Estimates, from a fitted model

Table. ML-estimated average volume per atom [Å^3].
Pd₄Ca₃ is 20.7
Na₂H₈Pt₃Se₄O₁₆ (P2₁/c) is 12.13
In₄₁Nb₈ is 23.1
NdPtIn is 22.5
ZnBi₂S₄ is 24.5
EuBSe₃ is 22.9
K₂HfO₃ is 17.56
Cs2CeMnSbO2 is 27.4